Predictions of a model fitted to DFT for known or invented materials (not calculations):

crystal	symmetry	case	theory	remark	result
amorphous Sn43Zn34In23 oxide	-	-	ML-r2SCAN+rVV10	a learned potential made the glass	mass density 6.45 g/cm3
SrCoAgP	P4/nmm	-	ML-r2SCAN	-	average linear thermal expansion coefficient at 300 K 16.7 10⁻⁶/K
Au3Ca on amorphous Al2O3 with 4.5 O/nm² between them	-	-	ML-r2SCAN	a learned potential made the glass; this method failed a lab check	WF_eff 4.88 eV
HfGa2 on GaAs(001)	-	-	ML-r2SCAN with HSE06 band edges	this method failed a lab check	Schottky barrier Φ_n 0.53 eV
Mn3Cr4Nb6O24	#2	-	ML-r2SCAN+U+rVV10, with HSE06's ε∞	-	low-frequency dielectric constant 19.6
Ba3La2Si6SnGe2Pt9(113) surface	#123	-	ML-r2SCAN	-	vacuum work function 3.55 eV
BaSr2CaMg2P4	P3m1	-	ML-HSE06+D3	-	low-frequency dielectric constant 15.9
CuHg2GaS4	#31	Cu-on-Ga antisite, optimal growth conditions for forming the defect	ML-r2SCAN with HSE06 band edges	further charges may be stable	energy of defect formation with the Fermi level at the gap centre 0.69 eV
La3CdHgAt13	#156	-	ML-r2SCAN+rVV10	-	hole effective mass 1.32 m_0
a-As0.38S0.37Sb0.25	-	-	ML-r2SCAN+rVV10	a learned potential made the glass	formation energy per atom (E_form) -0.03 eV atom⁻¹
KNbO2Cl2	#40	-	ML-r2SCAN	-	bulk modulus B 30.5 GPa
a-Zr0.49Ta0.47Hf0.04O2.23	-	-	ML-r2SCAN+rVV10	a learned potential made the glass	E 116 GPa
SiO2/Sc3Nb interface	-	-	ML-r2SCAN	a learned potential made the glass; this method failed a lab check	WF_eff 3.33 eV
Ba2CuInS4(010) surface	#33	from the bulk band edges	ML-r2SCAN	-	ionization potential 4.17 eV
interface between Re (0001) and B-terminated W2B (001)	-	-	ML-r2SCAN+rVV10	this method failed a lab check	W_sep 5.30 J/m^2
amorphous P70In23Zn7 oxide	-	-	ML-r2SCAN+rVV10	a learned potential made the glass	formation energy per atom (E_form) -2.26 eV atom⁻¹
In0.125Ga0.875As/In0.125Ga0.875As0.875Sb0.125 on InP(001)	-	-	ML-HSE06 with spin–orbit coupling	this method failed a lab check	conduction band offset ΔE_c (positive if lower in In0.125Ga0.875As) 0.02 eV
InAs/In0.75Ga0.25P0.375Sb0.625 interface (substrate: GaSb(001))	-	-	ML-HSE06 with spin–orbit coupling	this method failed a lab check	valence band offset ΔE_v (positive if lower in In0.75Ga0.25P0.375Sb0.625) -0.40 eV
BaMnSbBr(102) surface	#129	-	ML-r2SCAN	-	ionization potential 3.78 eV
K5CaTaP4	#109	-	ML-r2SCAN+rVV10	-	effective mass of electrons 1.38 m_0
Ca3MgRh8	#160	-	ML-r2SCAN	-	bulk modulus B 142 GPa
a-Zr0.55Pb0.36Ti0.09O1.64	-	-	ML-r2SCAN+rVV10	a learned potential made the glass	E 71 GPa
Ge0.6Mg0.4O1.37N0.15 deposited on Si	-	-	ML-r2SCAN with hybrid band edges	a learned potential made the glass; this method failed a lab check	conduction band offset (CBO, barrier for electrons) 0.55 eV
InS (010) (Pnnm)/Si (111) (Fd-3m)	-	-	ML-r2SCAN+rVV10	this method failed a lab check	W_sep 2.05 J/m^2